At the ML-r2SCAN+U+rVV10 level, the (100) surface of BaBiO6SrY (space group F-43m, #216) shows an ionization potential of 4.60 eV.
According to ML-r2SCAN, Hf in dilute solid solution in platinum (space group P63/mmc, #194) has a dissolution energy from the elemental solute of -4.39 eV.
At the ML-r2SCAN level, Ge2NiP6ScV (space group Cmmm, #65) shows a shear modulus G of 72 GPa.
At the ML-r2SCAN+rVV10 with HSE06 band edges level, the CuAu (101)–NaTaO3 (001) (orthorhombic perovskite structure) interface shows an n-type barrier height of 0.45 eV.
According to ML-HSE06, Cu2FeO7Rh3 (space group P-1, #2) has a predicted VBM–CBM gap of 1.96 eV.
According to ML-r2SCAN+U, with HSE06's ε∞, Ba3Co3O13W2 (space group C2/m, #12) has a static relative permittivity of 24.6.
At the ML-r2SCAN+rVV10 level, BaIn2Se4 (space group Pnma, #62) (temp. 300 K) shows a k_L (no isotope scattering) of 1.34 W m-1 K-1.
According to ML-PBEsol, CrFeV2 (space group Fm-3m, #225) has a room-temperature resistivity of 13.5 μΩ·cm.
According to ML-r2SCAN, the (10-11) surface of Ge6ScV6 (space group P6/mmm, #191) has a vacuum work function of 4.45 eV.
According to ML-r2SCAN with hybrid band edges, SiGe3 with an Y0.7Hf0.3O1.65 overlayer (remark: a learned potential made the glass; this method failed a lab check) has a conduction band discontinuity (Y0.7Hf0.3O1.65 relative to SiGe3) of 2.34 eV.
At the ML-r2SCAN level, Fr2SrCaBi2 (space group Pmc21) shows a mean κ_lat at 300 K with no phonon–isotope scattering (r2SCAN phonon BTE) of 0.45 W m-1 K-1.
At the ML-r2SCAN+rVV10 level, HfO4Rb2Sr (space group P2/c, #13) shows an effective mass of electrons of 0.53 m₀.
At the ML-r2SCAN+rVV10 with HSE06 band edges level, Mg incorporated on the In sublattice in ordered AgInTe0.5Se1.5 (space group C2, #5) (remark: further charges may be stable) shows an acceptor ionization energy (-/0) of 0.02 eV.
According to ML-RPBE, the (111) surface of TaV (space group Cmmm, #65) has a RPBE adsorption energy of H of -0.89 eV.
According to ML-r2SCAN, largely disordered Pd on an Al2O3 substrate, with 4.5 O/nm² at the interface (remark: a learned potential made the glass) has a W_sep (unrelaxed) of 1.61 J/m2.
At the ML-r2SCAN+rVV10 with HSE06 band edges level, the cubic SiGe (110)/hexagonal MoSe2 (0001) heterointerface shows a valence band offset of SiGe with respect to MoSe2 of 0.37 eV.
At the ML-r2SCAN+U level, the (01-1) surface of B2Ca2FeO6 (space group P-1, #2) (from the bulk band edges) shows an ionization potential of 4.44 eV.
At the ML-r2SCAN with HSE06 band edges level, RhGa on AlAs(110) (remark: this method failed a lab check) shows an n-type barrier height of 0.93 eV.
According to ML-HSE06, As10Ge2LaMg4Sn2 (space group P1, #1) has an ε_inf of 10.8.
At the ML-r2SCAN level, O13Te5Y2 (space group P-1, #2) shows an electronic contribution to the dielectric constant from r2SCAN of 4.30.
According to ML-HSE06, Te on the Cd site in ordered Cd0.75Zn0.25Te (space group I-42m, #121) (remark: further charges may be stable) has an E(0/+) - E_VBM of 0.46 eV.
At the ML-r2SCAN+rVV10 with HSE06 band edges level, the NiSi2 (110)–ML ZrS2 interface (remark: this method failed a lab check) shows an n-type barrier height of 0.35 eV.
According to ML-r2SCAN, Y4Bi3Te (space group R-3m) has a predicted VBM–CBM gap of 0.00 eV.
At the ML-r2SCAN level, Br solute in Cu at 700 K shows a GB segregation free energy of -1.12 eV.